Machine-learning estimates, not calculations

According to ML-HSE06, the Be_Zn-Mg_Zn pair in wurtzite ZnO (space group P63mc) has a charge-neutral pair binding energy of -0.01 eV.

At the surrogate HSE06 level, the Cl_S-F_i pair in 2H-MoS2 (space group P63/mmc) shows a binding energy of the neutral pair of 1.62 eV.

According to ML-HSE06, Re on Ga's site next to interstitial C in zinc-blende GaSb has a binding energy (positive if they attract) (between neutral defects) of 1 eV.

At the estimated HSE06 level, a single H interstitial with W substituting for Si as its nearest neighbour in HfSiO4 (space group I41/amd) shows a binding energy (positive if they attract) (W_Si(-2) + H_i(-1) → W_Si–H_i(-3)) of 0.4 eV.

According to ML-estimated HSE06, one B atom in place of a host Ge atom directly beside Sn occupying one Si site in SiGe, ordered as zinc blende (the real alloy is random) has an energy gain upon B_Ge(-1) + Sn_Si(0) → B_Ge–Sn_Si(-1) of 0.2 eV.

At the surrogate HSE06 level, a vanadium interstitial defect next to a substitutional lithium impurity at the calcium site in α-CaF2 shows an E_bind (isolated defects minus complex) for Li_{Ca}^× + vanadium_{i}^•• → (Li_{Ca}-vanadium_{i})^•• of 0.88 eV.

At the estimated HSE06 level, interstitial Mn next to interstitial O in germanium shows a reaction energy gain for Mn_i(+1) + O_i(0) → Mn_i–O_i(+1) of 0.68 eV.

At the estimated HSE06 level, the F_O-N_i pair in rutile SnO2 shows a binding energy (positive if they attract) (Fermi level at mid-gap) of -0.24 eV.

According to ML-predicted HSE06, the Ca_Si-Cu_i pair in low quartz (SiO2) has a binding energy with pair and constituents neutral of 6.89 eV.

At the ML-estimated HSE06 level, Ge on Ga's site next to Y on Ga's site in wurtzite GaN shows a charge-neutral pair binding energy of 0.06 eV.

According to estimated HSE06, Ta on Al's site next to interstitial H in α-Al2O3 has an association energy for Ta_Al(0) + H_i(-1) → Ta_Al–H_i(-1) of 1.45 eV.

At the ML-HSE06 level, Y on the C site beside P substituting for C in diamond shows a binding energy of the complex formed via P_C(+1) + Y_C(+1) → P_C–Y_C(+2) of -0.29 eV.